These calculated values have been blurred a little, so none is exact.

Question: For sample 4 of an amorphous Ti₀.₃₃Si₀.₆₇ contact to Si with C inserted in a void within the film (site 1, without neighbours), what is the E_seg relative to the bulk in approximate r2SCAN (VASP, relaxed, force limit: 0.025)? Answer: about 0.66 eV.
If you need the E_seg relative to the bulk for the Ge-site P impurity in an a-Ti₀.₅₀(Si,Ge)0.50 film contacting Si₀.₅Ge₀.₅ (site 8 of sample 6, coordination shell of 6 Ti and 1 Ge), approximate r2SCAN (VASP, relaxed) gives about -1.98 eV.
Property: E_seg relative to the bulk; system: As in a void of the film (site 1, with 3 Ti and 3 Si as neighbours) at a contact of amorphous Ti0.62Si0.38 on Si, sample 2; approximate HSE06 + spin-orbit coupling value: -1.62 eV.
In approximate HSE06 + spin-orbit coupling, the E_seg relative to the bulk associated with sample 9 of the contact of amorphous Ti₀.₅₀Si₀.₅₀ on silicon with Si replaced by Ga at plane 4, site 4 (4 Si neighbours) is about -1.42 eV.
Our approximate r2SCAN (VASP, unrelaxed, cells: 2) estimate of the E_seg relative to the bulk for the As-doped a-Ti₀.₅₀(Si,Ge)0.50/Si₀.₅Ge₀.₅ contact (wide-cell sample 6, dopant on Ge site 6 in plane 4, with 2 Ge and 2 Si neighbors) is -0.2 eV.
Evaluating the E_seg relative to the bulk for the In-for-Si substitution in layer 1 of a-Ti₀.₅₀Si₀.₅₀/Si interface sample 10 (site 3, NN: 2 Ti + 3 Si) with approximate r2SCAN (VASP, relaxed) gives -1.20 eV.
Result for In_Si at the a-Ti₀.₃₃(Si,Ge)0.67/Si₀.₅Ge₀.₅ contact (sample 2, plane 1, site 2, neighbors: 1 Ti, 2 Ge, 2 Si), approximate HSE06 (VASP, unrelaxed, k points: 2) level, E_seg relative to the bulk: -0.5 eV.
The E_seg relative to the bulk obtained with approximate r2SCAN (VASP, relaxed, cutoff ev: 450, datasets: semicore) for sample 1 of the Si/amorphous Ti₀.₃₃Si₀.₆₇ junction with Si replaced by P at site 12 of the film (neighbour shell of 4 Ti and 4 Si) is -0.75 eV.
In this work, the E_seg relative to the bulk for Al-doped a-Ti₀.₃₃(Si,Ge)0.67/Si₀.₅Ge₀.₅ contact sample 4 (dopant on Si site 1, plane 5, coordination: 1 Ge + 3 Si) at the approximate r2SCAN (VASP, unrelaxed, k points: 4) level is 0.13 eV.
In the case of In for Si in plane 2 (site 1, with 4 Si as neighbours) at a contact of amorphous Ti0.33Si0.67 on Si, sample 2, the E_seg relative to the bulk from approximate r2SCAN (VASP, relaxed, force limit: 0.01, spin orbit: False) is about -0.69 eV.
